IrPS4 (space group C2/m), at 300 K
functional: ML-r2SCAN+rVV10
phonon thermal conductivity for a grain size of 100 nm: 13 W m⁻¹ K⁻¹

LaYIr2Ni (space group P2/m)
functional: ML-r2SCAN
imaginary permittivity ε″ at 633 nm: 25